Estimates for ideal, clean interfaces

compound  functional  remark  W<sub>sep</sub> [J m⁻²]
delafossite PtCoO<sub>2</sub>(0001) on top of cubic InP(111)A  surrogate r²SCAN+rVV10  this method failed a lab check: work of separation  3.63
Cmcm InI(010) on R-3 NaBiO3(0001)  surrogate r²SCAN+rVV10  -  0.5